NaAlO2 (Cm)
functional: ML-r2SCAN, without spin-orbit coupling, averaged at 300 K, over all directions
average hole effective mass: 3 m_0

orthorhombic Cl1 O4 Pb1 Tc1 (Pmn2_1)
functional: ML-r2SCAN meta-GGA
hole effective mass: 2.6 m_0

rhombohedral Al6 As1 Cs1 O14 Ti1 (R3m)
functional: ML-r2SCAN meta-GGA
hole effective mass: 4 m_0

triclinic Ni1 S14 Sr4 U2 Y2 (P-1)
functional: ML-r2SCAN+rVV10
hole effective mass: 4 m_0

triclinic Ba1 La1 N1 O5 Ti2 (P1)
functional: ML-r2SCAN meta-GGA
hole effective mass: 1.7 m_0

monoclinic lithium sodium bismuth bromide Li2NaBiBr6 (C2)
functional: ML-r2SCAN+rVV10
hole effective mass: 2.6 m_0

orthorhombic Cs1 Li3 O8 S2 (Pna2_1)
functional: ML-r2SCAN meta-GGA
hole effective mass: 17 m_0

triclinic As5 Ba1 Co2 O19 Y2 (P1)
functional: ML-r2SCAN meta-GGA
hole effective mass: 29 m_0

CaZn(OH)2Cl2 (P3m1)
functional: ML-r2SCAN meta-GGA
hole effective mass: 3 m_0

monoclinic barium sodium tantalum hydride Ba4Na3TaH16 (P2_1)
functional: ML-r2SCAN meta-GGA
hole effective mass: 4 m_0

CuSrBr4 (C2/c)
functional: ML-r2SCAN+U+rVV10
hole effective mass: 4 m_0

monoclinic Ag1 O7 P2 S1 (P2_1/c)
functional: ML-r2SCAN+U
hole effective mass: 11 m_0

monoclinic C4H12As2O10Cr2V2 (P2_1/c)
functional: ML-r2SCAN+rVV10
hole effective mass: 17 m_0

orthorhombic Al1 P1 Se1 Zn1 (Pmn2_1)
functional: ML-r2SCAN+rVV10
hole effective mass: 0.6 m_0

Rb8As2Se (Immm)
functional: ML-r2SCAN+rVV10
hole effective mass: 2.8 m_0

AmNpO4 (R-3m)
functional: ML-r2SCAN+U
hole effective mass: 4 m_0

trigonal Ca6 Mg3 N2 Sb2 Si1 (P-3m1)
functional: ML-r2SCAN+rVV10
hole effective mass: 0.4 m_0

monoclinic Cl7 K2 Nb3 O5 (C2/c)
functional: ML-r2SCAN meta-GGA
hole effective mass: 5 m_0

monoclinic Ge1 O3 Sn1 (C2/c)
functional: ML-r2SCAN meta-GGA
hole effective mass: 1.5 m_0

rhombohedral calcium oxide CaO2 (R-3m)
functional: ML-r2SCAN+U+rVV10
hole effective mass: 2.0 m_0

monoclinic sodium magnesium aluminum arsenide Na4MgAlAs3 (P2_1/c)
functional: ML-r2SCAN meta-GGA
hole effective mass: 1.3 m_0

gruzdevite (Cu6Hg3Sb4S12)
functional: ML-r2SCAN meta-GGA
hole effective mass: 0.9 m_0

Zn3NiO4 (I-42m)
functional: ML-r2SCAN+U
hole effective mass: 2.3 m_0

triclinic Cs2 Li4 S9 Si3 (P-1)
functional: ML-r2SCAN+rVV10
hole effective mass: 4 m_0